Machine-learning estimates, not calculations

surrogate HSE06 predicts that Ca on Hf's site next to Li on Hf's site in monoclinic HfO2 (space group P21/c) has a complex binding energy (isolated defects minus complex) for EF at the CBM of -1.05 eV.

surrogate HSE06 predicts that the manganese–sulfur complex (Mn_Ga–S_N) in wurtzite gallium nitride has a complex binding energy (isolated defects minus complex) for (Mn_Ga-S_N)[0] from Mn_Ga[−1] + S_N[+1] of 0.85 eV.

surrogate HSE06 predicts that Sn on Ga's site next to Ta on Ga's site in β-Ga2O3 (space group C2/m) has a complex binding energy (isolated defects minus complex) for neutral pair from neutral constituents of 0.04 eV.

estimated HSE06 predicts that interstitial Fe next to interstitial H in 4H-SiC (space group P63mc) has a complex binding energy (isolated defects minus complex) for (Fe_i-H_i)[−1] from Fe_i[0] + H_i[−1] of 0.48 eV.

surrogate HSE06 gives the silicon–tungsten complex (Si_Zr–W_Zr) in m-zirconium dioxide a complex binding energy (isolated defects minus complex) for neutral pair from neutral constituents of 0.13 eV.